{"formula": "monoclinic C7H7ClN4", "sg": "P21/c", "xc": "ML-HSE06 hybrid DFT", "predicted direct band gap [eV]": 4.27}
{"formula": "K2TeAs2Se2S", "sg": "P63/m", "xc": "ML-HSE06 hybrid DFT", "predicted direct band gap [eV]": 1.73}
{"formula": "monoclinic La2InRhO6", "sg": "P21/c", "xc": "ML-SCAN", "predicted direct band gap [eV]": 1.74}
{"formula": "monoclinic Ti2GeB4O12", "sg": "C2/c", "xc": "ML-HSE06 hybrid DFT", "predicted direct band gap [eV]": 4.09}
{"formula": "trigonal gadolinium oxytelluride", "sg": "P-3m1", "xc": "ML-r2SCAN meta-GGA", "predicted direct band gap [eV]": 1.37}
{"formula": "trigonal KSb3Mn(CN)6", "sg": "P312", "xc": "ML-r2SCAN meta-GGA", "predicted direct band gap [eV]": 1.60}
{"formula": "trigonal Al2TiVO4", "sg": "P-3", "xc": "ML-HSE06 hybrid DFT", "predicted direct band gap [eV]": 1.22}
{"formula": "C8H5Mn2NO8", "sg": "P-1", "xc": "ML-HSE06 hybrid DFT", "predicted direct band gap [eV]": 2.77}
{"formula": "trigonal MgAl2C2", "sg": "P3m1", "xc": "ML-HSE06 hybrid DFT", "predicted direct band gap [eV]": 3.54}
{"formula": "Tl2O", "sg": "Pnma", "xc": "ML-HSE06 hybrid DFT", "predicted direct band gap [eV]": 1.30}
{"formula": "orthorhombic Ba5TiP4F2", "sg": "Amm2", "xc": "ML-HSE06 hybrid DFT", "predicted direct band gap [eV]": 1.42}
{"formula": "GdTiMnGaFe2O9", "sg": "C2/c", "xc": "ML-r2SCAN+U", "predicted direct band gap [eV]": 1.33}